Machine-learning estimates for known or invented materials

Formula  Symmetry  Method  Elastic modulus [GPa]
lithium magnesium fluoride Li6MgF8  Fm-3m  ML-r²SCAN  108